Properties predicted by machine learning for possibly hypothetical materials (not calculations):

[ML-DFT-r2SCAN] tetragonal Sc₅Ag₄Sr (P4/mmm): Pugh ratio (K/G) = 2.18
[ML-DFT-r2SCAN] tetragonal LaMg₄Zn₈ (I4/mmm): Pugh ratio (K/G) = 1.40
[ML-DFT-r2SCAN] orthorhombic Ba₄Sr₂Ga₅N₂ (Pmm2): Pugh ratio (K/G) = 1.77
[ML-DFT-r2SCAN] monoclinic Zn₂Ca₃Au₂ (C2/m): Pugh ratio (K/G) = 2.75
[ML-DFT-r2SCAN] CaBeSiO4 (Cmcm): Pugh ratio (K/G) = 1.97
[ML-DFT-r2SCAN] hexagonal Zn₅Ga₅As (P-6m2): Pugh ratio (K/G) = 3.64
[ML-DFT-r2SCAN] tetragonal Y₃O₅ (P-42c): Pugh ratio (K/G) = 2.47
[ML-DFT-r2SCAN] tetragonal CrRh₂Pt (I-4m2): Pugh ratio (K/G) = 1.83